Approximate values: calculated results with some random noise added.

Estimated pairing energy (> 0 is attractive) for neutral defects for a Sc–Ti defect pair (ScSi–TiSi) in 4H-carborundum (P6$_{3}$mc) (approximate HSE06): 0.25 eV.
The approximate HSE06 prediction for the transition level ε(-1/-2) measured from the VBM of a Be–C defect pair (BeB–CN) in c-boron nitride is 3.6 eV.
With exchange and correlation described by approximate r2SCAN, the upper limit of the migration energy for three-dimensional diffusion for B$_{i}$ migration in tungsten(IV) selenide (P6$_{3}$/mmc, bulk 2H, 1+ charge state) is 1.90 eV.
The short answer is that the approximate r²SCAN+rVV10 with HSE06 band edges valence band discontinuity ΔE$_{v}$ (positive if higher in BiTeBr) for MgPSe$_{3}$/BiTeBr bilayer (remark: this method failed a lab check: barrier for holes) is about -0.15 eV.
Property: transition level ε(+4/+1) measured from the VBM; system: a C–H defect pair (C$_{N}$–H$_{i}$) in 2H-aluminium nitride (remark: C_N–H_i(+4) may not be converged); approximate HSE06 value: 0.26 eV.
Approximate HSE06 | a N–N defect pair (NO–NO) in hexagonal lanthanum sesquioxide (P$\bar{3}$m1) (remark: N_O–N_O(+4) may not be converged; a level of N_O–N_O may be missing) | transition level ε(+4/+3) measured from the VBM | 1.80 eV
Here the conduction band discontinuity ΔE$_{c}$ (positive if higher in HfSSe) for HfSSe/ZrSSe bilayer is given by approximate r²SCAN+rVV10 with HSE06 band edges as -0.30 eV.
